B7H10F6O3 (P21, #4)
functional: ML-r2SCAN+rVV10
valence-band separation E_v1 − E_v2: 0.00 eV

C6H38B2MgN18 (R-3, #148)
functional: ML-r2SCAN+rVV10
valence-band separation E_v1 − E_v2: 0.00 eV